Estimated by a model fitted to DFT

{"formula": "β-gallia", "sg": "C2/m", "case": "interstitial Ga adjacent to a Li interstitial defect", "xc": "ML-predicted hybrid DFT (HSE06)", "remark": "shallow levels aren't counted", "E(0/2+) - E_VBM [eV]": 4.13}
{"formula": "4H-silicon carbide", "case": "interstitial C adjacent to a Li interstitial defect", "xc": "estimated hybrid DFT (HSE06)", "remark": "shallow levels aren't counted", "E(0/+) - E_VBM [eV]": 1.64}
{"formula": "rutile titania", "sg": "P42/mnm", "case": "Re-for-Ti substitution adjacent to a Cu interstitial defect", "xc": "surrogate hybrid DFT (HSE06)", "remark": "shallow levels aren't counted", "E(−/0) - E_VBM [eV]": 3.26}
{"formula": "beta-silicon nitride", "case": "C-for-N substitution adjacent to a Li-for-Si substitution", "xc": "ML-estimated hybrid DFT (HSE06)", "remark": "shallow levels aren't counted", "E(2+/3+) - E_VBM [eV]": 0.09}
{"formula": "α-quartz silicon dioxide", "sg": "P3221", "case": "vacant O site adjacent to a Cu interstitial defect", "xc": "ML-hybrid DFT (HSE06)", "remark": "shallow levels aren't counted", "E(3+/4+) - E_VBM [eV]": 0.42}
{"formula": "diamond cubic silicon", "sg": "Fd-3m", "case": "Cu interstitial defect adjacent to a Li interstitial defect", "xc": "ML-estimated hybrid DFT (HSE06)", "remark": "shallow levels aren't counted", "E(+/2+) - E_VBM [eV]": 0.6}
{"formula": "cubic diamond (carbon)", "case": "substitutional Ge impurity adjacent to a Ni interstitial defect", "xc": "ML-estimated hybrid DFT (HSE06)", "remark": "shallow levels aren't counted", "E(0/+) - E_VBM [eV]": 2.13}
{"formula": "sapphire (aluminium oxide)", "case": "Ba-for-Al substitution adjacent to a N-for-O substitution", "xc": "ML-estimated hybrid DFT (HSE06)", "remark": "shallow levels aren't counted", "E(3+/4+) - E_VBM [eV]": 0.51}
{"formula": "α-quartz germanium oxide", "case": "As-for-O substitution adjacent to a Zn-for-Ge substitution", "xc": "estimated hybrid DFT (HSE06)", "remark": "shallow levels aren't counted", "E(+/2+) - E_VBM [eV]": 2.04}
{"formula": "wurtzite aluminum nitride", "case": "Si-for-Al substitution adjacent to a Na interstitial defect", "xc": "ML-hybrid DFT (HSE06)", "remark": "shallow levels aren't counted", "E(0/2+) - E_VBM [eV]": 4.53}
{"formula": "MgO", "sg": "Fm-3m", "case": "Cd on Mg's site next to interstitial Cr", "xc": "ML-predicted hybrid DFT (HSE06)", "remark": "shallow levels aren't counted", "E(+/2+) - E_VBM [eV]": 3.12}
{"formula": "monoclinic ZrO2", "sg": "P21/c", "case": "Cu on Zr's site next to Cu on Zr's site", "xc": "surrogate hybrid DFT (HSE06)", "remark": "shallow levels aren't counted", "E(−/0) - E_VBM [eV]": 0.99}
{"formula": "o-hafnium dioxide", "sg": "Pca21", "case": "Te-for-O substitution adjacent to a vanadium interstitial defect", "xc": "ML-estimated hybrid DFT (HSE06)", "remark": "shallow levels aren't counted", "E(+/2+) - E_VBM [eV]": 3.15}
{"formula": "monoclinic IGZO", "sg": "P2/m", "case": "Si-for-O substitution adjacent to a vacant O site, ordered alloy", "xc": "ML-estimated hybrid DFT (HSE06)", "remark": "shallow levels aren't counted", "E(0/+) - E_VBM [eV]": 2.15}
{"formula": "cubic yttrium(III) oxide", "case": "P-for-Y substitution adjacent to a vanadium interstitial defect", "xc": "ML-hybrid DFT (HSE06)", "remark": "shallow levels aren't counted", "E(2+/3+) - E_VBM [eV]": 3.23}
{"formula": "monoclinic HZO", "sg": "Pc", "case": "Si-for-Hf substitution adjacent to a Mn interstitial defect, ordered alloy", "xc": "estimated hybrid DFT (HSE06)", "remark": "shallow levels aren't counted", "E(3+/4+) - E_VBM [eV]": 1.67}